Machine-learning estimates, not calculations

estimated hybrid DFT (HSE06) predicts that a pair made of substitutional Cd and substitutional Se in silicon-I has a binding energy (positive if they attract) (Fermi level at the conduction band's bottom) of 1.75 eV.
surrogate hybrid DFT (HSE06) gives a pair made of Te on the O site and Te on the O site in rock-salt magnesium oxide a binding energy (positive if they attract) (between neutral defects) of 0.33 eV.
estimated hybrid DFT (HSE06) predicts that a pair made of B on the Ga site and the Be interstitial in monoclinic gallium oxide has a binding energy (positive if they attract) (Fermi level at mid-gap) of 0.82 eV.
ML-predicted hybrid DFT (HSE06) gives a pair made of F on the O site and Fe on the Al site in θ-alumina (remark: shallow levels aren't counted) a transition level above valence band (0/-1) of 5.84 eV.
ML-DFT (r2SCAN) predicts that vacancy-mediated Li diffusion on the Ga sublattice in GaAs (gallium arsenide) (F-43m) (zinc-blende, 5- charge state) has a migration barrier of 1.75 eV.
estimated hybrid DFT (HSE06) predicts that a pair made of I on the O site and the Cu interstitial in α-quartz silica has a binding energy (positive if they attract) (I_O(+1) + Cu_i(+1) → I_O–Cu_i(+2)) of -0.64 eV.
ML-predicted hybrid DFT (HSE06) predicts that a pair made of Ta on the B site and Zn on the B site in hexagonal boron nitride (remark: shallow levels aren't counted) has a transition level above valence band (+2/+1) of 0.15 eV.
ML-estimated hybrid DFT (HSE06) predicts that a pair made of Te on the O site and the H interstitial in monoclinic hafnium oxide has a binding energy (positive if they attract) (Te_O(+4) + H_i(+1) → Te_O–H_i(+5)) of -0.42 eV.